Estimates for ideal, clean interfaces

[estimated r²SCAN+rVV10] Co2MnAl(100)/TiSi2(001) [Fddd]: work of separation = 4.2 J/m²
[estimated r²SCAN+rVV10] HoAs(100)/K2MgH4(001) (remark: this method failed a lab check: work of separation): work of separation = 0.6 J/m²
[estimated r²SCAN+rVV10] CaZn2P2(10-11)/Cu2SiS3(010): work of separation = 0.6 J/m²
[estimated r²SCAN+rVV10] hexagonal La(0001)/LaMg2(111): work of separation = 2 J/m²
[estimated r²SCAN+rVV10] P-3m1 SrMg2Bi2(0001) on R-3m BaSiF6(11-20): work of separation = 0.5 J/m²
[estimated r²SCAN+rVV10] Pbcn V2C(110) on Pm-3n Mo3Ge(100): work of separation = 5.1 J/m²
[estimated r²SCAN+rVV10] In(101)/TiPtGe(100) (remark: this method failed a lab check: work of separation): work of separation = 2 J/m²
[estimated r²SCAN+rVV10] Sr2B2O5(001)/rhombohedral LaAlO3(01-12): work of separation = 1.5 J/m²
[estimated r²SCAN+rVV10] P4/mmm MnIr(112) on R-3m Sb(0001): work of separation = 2.1 J/m²
[estimated r²SCAN+rVV10] Cmmm Nb5B6(010) on P6/mmm AlB2(10-11): work of separation = 3.9 J/m²
[estimated r²SCAN+rVV10] TaO2(110)/Ca3V2O8(201) (remark: this method failed a lab check: work of separation): work of separation = 1.2 J/m²
[estimated r²SCAN+rVV10] P-62m SrAs(10-10) on Pnnm In4Se3(010): work of separation = 0.6 J/m²
[estimated r²SCAN+rVV10] NiGe(001)/CuRhO2(11-20) (remark: this method failed a lab check: work of separation): work of separation = 2.2 J/m²
[estimated r²SCAN+rVV10] Au2O3(110)/LiBr(110): work of separation = 1.3 J/m²
[estimated r²SCAN+rVV10] Al(111)/ZrB2(0001): work of separation = 3.6 J/m²
[estimated r²SCAN+rVV10] Mo5Ge3(101)/BaF2(110) (remark: this method failed a lab check: work of separation): work of separation = 0.8 J/m²
[estimated r²SCAN+rVV10] TaC(100)/Li2AgSb(110) (remark: this method failed a lab check: work of separation): work of separation = 1.2 J/m²
[estimated r²SCAN+rVV10] ZrN(100)/CaZnF4(001) (remark: this method failed a lab check: work of separation): work of separation = 1.4 J/m²
[estimated r²SCAN+rVV10] P6/mmm LaCu2(10-11) on Pnma PdGe(101): work of separation = 2.4 J/m²
[estimated r²SCAN+rVV10] Li(110)/Ca(110): work of separation = 1 J/m²
[estimated r²SCAN+rVV10] interface between Zn(0001) and V-ended SrVO3(001) (remark: this method has passed no lab check, and failed one on pairs that react): work of separation = 0.8 J/m²
[estimated r²SCAN+rVV10] MgBe2N2(0001)/CaF2(111): work of separation = 0.5 J/m²
[estimated r²SCAN+rVV10] body-centered cubic W(110)/TiSb2(110): work of separation = 3.5 J/m²
[estimated r²SCAN+rVV10] Pb2ZrTiO6(110) [perovskite (100)]/SrZn2As2(10-11): work of separation = 1.1 J/m²